Estimates, from a fitted model

Columns: ML-estimated volume per atom [Å³]; ML-estimated coefficient of thermal expansion [×10⁻⁶ K⁻¹]
ZrScF6 | 17.0 -0.1
BaYN2 | 19.2 11
AlBr3Ca | 31 26
H6Li2O10STe | 9.9 24
P63mc HoSiAu | 19.6 12
potassium tetrabromoaluminate (KAlBr4) | 35 34
LiAsH8C2N2F6 | 9.6 30
AlF7Mg2 | 11.0 11
As4Cs2O14Sr3 | 17.3 16
Ba2CeK5N12O24 | 14.7 28
CsEuO3Pt | 17.7 14
CoIO2Sr2 | 21 15
Fe1.2Ni0.8P2S6 | 19.4 14
Cs4MgH12Br4N2F4 | 18.2 33
Cmcm BaCoO6Si2 | 13.2 11
Nd0.9La0.1HSO5 | 11.7 15